Machine-learning estimates, not calculations

Formula	Case	Functional	Reaction energy gain for Cd_Ga(+1) + Y_Ga(0) → Cd_Ga–Y_Ga(+1) [eV]
wurtzite GaN	Cd at a site normally held by Ga and Y on the Ga sublattice side by side	surrogate HSE06	0.05